La7Ir12B12 in R-3m, No. 166, neutral boron vacancy, μ_B at the B-rich limit by ML-r2SCAN => formation energy 1.2 eV
TmCrO4 in I4122, No. 98, neutral oxygen vacancy, μ_O at the O-rich limit by ML-r2SCAN => formation energy 4.0 eV
LiSc3Br8 in R-3m, No. 166, neutral scandium vacancy, μ_Sc at the Sc-rich limit by ML-r2SCAN+rVV10 => formation energy 1.0 eV
Ti3CaAl2Se in Fd-3m, No. 227, neutral aluminum vacancy, μ_Al at the Al-rich limit by ML-r2SCAN => formation energy 2.6 eV
Ba5P2O2 in Ima2, No. 46, neutral oxygen vacancy, μ_O at the O-rich limit by ML-r2SCAN => formation energy 6.1 eV
ordered In0.125Sc0.875N in Cm, No. 8, neutral indium vacancy, μ_In at the In-rich limit by ML-r2SCAN => formation energy 3.4 eV
BeAl6Zn4Ru2O17 in P3m1, neutral O vacancy, O-rich by ML-r2SCAN => formation energy 4.7 eV
clinopyroxene CaMgGe2O6, neutral oxygen vacancy, μ_O at the O-rich limit by ML-r2SCAN+U => formation energy 3.8 eV